According to ML-DFT-HSE06, Mg on Cu's site in Cu2WS4 in I-42m (remark: further charges may be stable) has a transition level above valence band (+1/0) of 1.48 eV.

According to ML-DD-RSH-CAM, an oxygen vacancy defect in Al$_5$La$_3$O$_{12}$ garnet (remark: further charges may be stable) has a transition level above valence band (+1/0) of 5.15 eV.

At the ML-DFT-HSE06 level, Cd on S's site in Mg4CdS5 in I-4m2 (remark: further charges may be stable) shows a transition level above valence band (+1/0) of 2.52 eV.

According to ML-DFT-HSE06, fluorine at the tellurium position in MgAg$_2$GeTe$_2$Se$_2$ in C2 (remark: further charges may be stable) has a transition level above valence band (+1/0) of 0.58 eV.

According to ML-r²SCAN with HSE06 band edges, germanium at the phosphorus position in Ag$_2$P$_3$ in C2/m (remark: further charges may be stable) has a transition level above valence band (+1/0) of 0.03 eV.

According to ML-DFT-HSE06, manganese at the oxygen position in La$_{12}$H$_{10}$Dy$_2$O$_{16}$ in P$\bar{1}$ (remark: further charges may be stable; 4f levels left out) has a transition level above valence band (+1/0) of 2.78 eV.

At the ML-r²SCAN with HSE06 band edges level, an oxygen self-interstitial in MoCaO$_4$ in I4$_1$/a (remark: further charges may be stable) shows a transition level above valence band (+1/0) of 1.24 eV.

At the ML-r²SCAN with HSE06 band edges level, fluorine at the oxygen position in Li$_{21}$Si$_8$Ag$_7$B$_4$O$_{36}$ in I4$_1$/a (remark: further charges may be stable) shows a transition level above valence band (+1/0) of 3.06 eV.

According to ML-DD-RSH-CAM, a molybdenum self-interstitial in MoCaRb$_2$KHO$_6$ in P4$_3$ (remark: further charges may be stable) has a transition level above valence band (+1/0) of 5.15 eV.

According to ML-r²SCAN+rVV10 with HSE06 band edges, fluorine at the selenium position in ScPSe$_3$O in P$\bar{1}$ (remark: further charges may be stable) has a transition level above valence band (+1/0) of 0.96 eV.

According to ML-DFT-HSE06, a mercury vacancy defect in Bi$_2$HgK$_4$ in R$\bar{3}$m (remark: further charges may be stable) has a transition level above valence band (+1/0) of 0.48 eV.

According to ML-DFT-HSE06, N vacancy in C15H12Br2N2 in P-1 (remark: further charges may be stable) has a transition level above valence band (+1/0) of 0.54 eV.

At the ML-r²SCAN with HSE06 band edges level, an aluminum vacancy defect in ordered AgAlSe$_{1.5}$S$_{0.5}$ in C2 (remark: further charges may be stable) shows a transition level above valence band (+1/0) of 0.66 eV.

At the ML-DFT-HSE06 level, antimony at the tin position in Sn$_3$Ba$_2$O$_8$ in C2/m (remark: further charges may be stable) shows a transition level above valence band (+1/0) of 3.82 eV.

According to ML-DFT-HSE06, a sulfur vacancy defect in Y$_4$Sr$_2$PoS$_7$ in Cm (remark: further charges may be stable) has a transition level above valence band (+1/0) of 1.66 eV.

At the ML-r²SCAN with HSE06 band edges level, antimony at the tin position in Sn$_3$Ca$_2$Ba$_2$O$_{10}$ in Ima2 (remark: further charges may be stable) shows a transition level above valence band (+1/0) of 3.32 eV.